Formula & Space group & Method & Highest polar longitudinal frequency [cm-1] \\
\hline
BaCaPdO3 & C2/m & ML-r2SCAN & 673 \\
Mg(SH)F & Pnma, No. 62 & ML-r2SCAN & 2976 \\
SrTi2O5 & Pmmn & ML-r2SCAN & 958 \\
Th$_{4}$UCr$_{2}$FeO$_{14}$ & C2/c, No. 15 & ML-PBEsol+U & 694 \\
AgGaCr$_{4}$Se$_{8}$ & F$\bar{4}$3m, No. 216 & ML-r2SCAN and HSE06 & 295 \\
Lu5Bi11O24 & P1 & ML-r2SCAN & 678 \\
BaTi$_{11}$O$_{20}$ & P$\bar{1}$, No. 2 & ML-r2SCAN+U and HSE06 & 795 \\
Co(NH$_{3}$)$_{2}$Br$_{2}$ & C2/m, No. 12 & ML-r2SCAN+U+rVV10 and HSE06 & 3616 \\
BrClO2F6 & Ama2 & ML-r2SCAN+rVV10 and r2SCAN & 1109 \\
KIBr & C2/m & ML-r2SCAN+rVV10 and r2SCAN & 180 \\
NaV$_{7}$In$_{7}$O$_{23}$ & R32, No. 155 & ML-r2SCAN+U and HSE06 & 777 \\
CuGaCr4Se8 & F-43m & ML-r2SCAN and HSE06 & 299 \\
K$_{7}$Rb$_{7}$GeS$_{8}$ & P1, No. 1 & ML-r2SCAN+rVV10 and r2SCAN & 273 \\
BeCdTe$_{2}$ & I$\bar{4}$2d, No. 122 & ML-r2SCAN and r2SCAN+rVV10 & 461 \\
FeBi$_{2}$O$_{4}$Cl & P4/mmm, No. 123 & ML-r2SCAN and HSE06 & 621 \\
BaScAgSe3 & Cmcm & ML-r2SCAN+rVV10 and r2SCAN & 251 \\
Ca₃Cl₆I₂Pd & P2₁/c & ML-r2SCAN+rVV10 and r2SCAN & 320 \\
V$_{2}$Hg$_{2}$B$_{4}$Rh$_{2}$O$_{13}$ & Pnma, No. 62 & ML-r2SCAN+U and HSE06 & 1378 \\
Ni2ErCo2AlO7 & Ima2 & ML-r2SCAN+U and HSE06 & 801 \\
germanium monoxide & Pmn2$_{1}$, No. 31 & ML-r2SCAN+rVV10 and r2SCAN & 680 \\
Cr$_{8}$O$_{21}$ & P$\bar{1}$, No. 2 & ML-r2SCAN+U and HSE06 & 1135 \\
Rb$_{2}$Mo$_{3}$O$_{9}$(TeO$_{3}$) & P6$_{3}$, No. 173 & ML-r2SCAN & 945 \\
Nd$_{4}$MgOSe$_{6}$ & P6$_{3}$mc, No. 186 & ML-r2SCAN and PBEsol+U & 421 \\
spinel MnRh$_{2}$O$_{4}$ & - & ML-r2SCAN+U and HSE06 & 624 \\